Values estimated by a neural network (not calculations)

C12H10AtFN2O2 [P-1] | ML-HSE06 hybrid DFT | estimated electronic band gap: 3.4 eV
ordered Cs0.25Rb0.75CrRuO6 [P21] | ML-HSE06 hybrid DFT | estimated electronic band gap: 2.1 eV
Y6IrSe2S3 [C2/m] | ML-HSE06 hybrid DFT | estimated electronic band gap: 0.0 eV
C11H10N2O6 [P21212] | ML-HSE06 hybrid DFT | estimated electronic band gap: 3.5 eV